Estimates, from a fitted model

Columns: ML-estimated fundamental gap [eV]; ML-estimated formation enthalpy [eV per atom]
AgPSe2: 1.89 -0.14
SnTe3As: 0.54 -0.15
Zn0.77Mn0.23Te: 2.21 -0.57
Sn2Os2O7: 0.62 -1.4
ZrWO4: 1.33 -2.9
CsSiTaO5: 4.50 -3.0
Bi2Se0.6S0.4I2O11: 3.66 -0.9
SnB2O3Cl2: 4.10 -1.9
LiAl0.8B0.2H4: 5.58 -0.23
GaS0.29Se0.71: 2.24 -0.9
Pb0.4Ba6.6Rb2S6F8: 2.51 -2.9
Ca2SiSe2O2: 3.78 -2.5
Mn2As2Se5: 1.48 -0.46
LiP4N7: 4.92 -0.61
Sb0.2Ti0.8GeTe6: 0.47 -0.31
InP0.88Sb0.12: 1.07 -0.31
CeErHf2S7: 1.16 -2.1
La2Zn2S2O3: 3.30 -2.6
KNi4(PO3)3: 3.68 -1.9
Ag2SnCdSe3S (Cm): 1.27 -0.38
NaLaAl4S8: 3.45 -1.6
RbAg2SbS3: 2.14 -0.52
RbPrO2: 4.42 -2.9
Cu5.5Ba6Sn1.5S16: 1.33 -1.2